| crystal | space group | functional | energy difference from the first conduction band to the next with the same spin [eV] |
|---|---|---|---|
| SnNiCl6 | P-31c | ML-r2SCAN+U+rVV10 | 0.04 |
| BiGdO5 | R3 | ML-r2SCAN | 0.91 |
| KCeCrO4 | Imma | ML-r2SCAN+U | 0.01 |
| VBi3O6 | R-3 | ML-r2SCAN+U | 0.19 |
| BaNiCr2O8 | C2/m | ML-r2SCAN+U | 0.09 |
| LiMnF5 | Pmmn | ML-r2SCAN+U | 0.05 |
| Ti2MnZnO6 | R-3 | ML-r2SCAN+U | 0.00 |
| Mn3Zn2O8 | C2/m | ML-r2SCAN+U | 0.15 |
| NiAl2Sb2(PO4)6 | R-3 | ML-r2SCAN+U | 0.06 |
| NpTl2GeS4 | P2/m | ML-r2SCAN+rVV10 | 0.03 |
| TcCuCs2O3F5 | Pmm2 | ML-r2SCAN | 0.03 |
| Fe2CrF9 | Pnma | ML-r2SCAN+U | 0.01 |
| Sr10Cu5W4MoO30 | I4/m | ML-r2SCAN+U | 0.07 |
| RbAmCr2O8 | P-3 | ML-r2SCAN | 0.52 |
| CrLiFr2H6 | P-3m1 | ML-r2SCAN | 0.17 |
| UHF4 | Cmcm | ML-r2SCAN | 0.02 |
| RuRh2MgO6 | R3 | ML-r2SCAN+U | 0.08 |
| C12H14FeN4O14 | P-1 | ML-r2SCAN+U+rVV10 | 0.12 |
| PuFr2Br4F2 | C2/m | ML-r2SCAN+rVV10 | 0.07 |
| ReAg2F6 | C2/m | ML-r2SCAN+U | 0.59 |
| CoNb2O6 | P42/mnm | ML-r2SCAN | 0.02 |
| OsO5As | C2/c | ML-r2SCAN | 0.06 |
| RhMnCsCl6 | Cc | ML-r2SCAN+U+rVV10 | 0.01 |
| Mg2Mn3O8 | Pmn21 | ML-r2SCAN+U | 0.02 |